A neutral vacant La site in Li3LaAs2 (Pmn21) (La-rich regime) was studied in ML-DFT-r2SCAN, where its defect formation energy equals 5.75 eV.
amorphous Ta2O5–SiO2–Y2O3–TiO2 (27.2 mol% Ta2O5, 49 mol% SiO2, 8.8 mol% Y2O3, 15 mol% TiO2) was studied in an ML model of a learned potential, where its density equals 4.80 g/cc.